Predictions of a model fitted to DFT for possibly hypothetical materials (not calculations).

[ML-r²SCAN] Y2CuIn3 [Cm]: 12 component of the elastic stiffness tensor in Voigt notation = 51 GPa